Estimated by a model fitted to DFT

[ML-predicted r2SCAN+rVV10] cubic ThN (100)/cubic CoSi2 (110) interface: separation work = 2.7 J m⁻²
[ML-predicted r2SCAN+rVV10] Os (0001)/baddeleyite-type ZrO2 (111) (remark: this method failed a lab check: a work of adhesion's change between two substrates): ideal work of separation (W_sep) = 1.56 J m⁻²
[ML-predicted r2SCAN+rVV10] Pnma Fe3C(110) on P-3m1 BaMg2P2(10-11) (remark: this method failed a lab check: work of separation): separation work = 1.41 J m⁻²
[ML-predicted r2SCAN+rVV10] tetragonal TaMoN (001)/hexagonal LaSeF (10-12) interface (remark: this method failed a lab check: work of separation): separation work = 1.01 J m⁻²
[ML-predicted r2SCAN+rVV10] Pm-3n V3Si(110) on P6/mmm NbAu2(10-10): separation work = 4.99 J m⁻²
[ML-predicted r2SCAN+rVV10] P63/mmc Mg(10-10) on Fm-3m Cu(111): separation work = 2.3 J m⁻²
[ML-predicted r2SCAN+rVV10] orthorhombic VB (010)/tetragonal KGa3 (112) interface (remark: this method failed a lab check: work of separation): separation work = 2.76 J m⁻²
[ML-predicted r2SCAN+rVV10] perovskite CaSnO3 (001)/fluorite ThO2 (110) interface: separation work = 1.48 J m⁻²
[ML-predicted r2SCAN+rVV10] tetragonal CuAu (001)/hexagonal KSnAs (10-10) interface (remark: this method failed a lab check: work of separation): separation work = 1.58 J m⁻²
[ML-predicted r2SCAN+rVV10] cubic TmMg (110)/orthorhombic V6Si5 (011) interface: separation work = 2.83 J m⁻²
[ML-predicted r2SCAN+rVV10] cubic VH2 (111)/cubic Fe4N (110) interface: separation work = 3.09 J m⁻²
[ML-predicted r2SCAN+rVV10] oP10-CrB4 (101)/fcc Au (100) interface: separation work = 2.86 J m⁻²
[ML-predicted r2SCAN+rVV10] In (101)/β-gallia-type Ga2O3 (100) (remark: this method failed a lab check: a work of adhesion's change between two substrates): ideal work of separation (W_sep) = 0.48 J m⁻²
[ML-predicted r2SCAN+rVV10] tetragonal ZrO2 (100)/cubic SrF2 (110) interface: separation work = 1.07 J m⁻²
[ML-predicted r2SCAN+rVV10] P63/mmc Re(0001) on Pnma PdGe(101): separation work = 3.58 J m⁻²
[ML-predicted r2SCAN+rVV10] P42/mnm Ti2N(110) on Im-3m Nb(100): separation work = 3.71 J m⁻²